Machine-learning estimates, not calculations

P4/mbm Mo3B2(110)/P213 FeSi(110) junction; surrogate r2SCAN+rVV10 (remark: this method failed a lab check: work of separation); work of separation: 5.03 J/m²
Pm-3m TbHg(110)/R-3m LiPb(11-20) junction; surrogate r2SCAN+rVV10; work of separation: 1.63 J/m²
P63/mmc Cd(10-11)/P63/mmc NiSb(10-11) junction; surrogate r2SCAN+rVV10; work of separation: 1.96 J/m²
P63/mmc Ta2AlC(0001)/P-3m1 MgI2(0001) junction; surrogate r2SCAN+rVV10 (remark: this method failed a lab check: work of separation); work of separation: 0.33 J/m²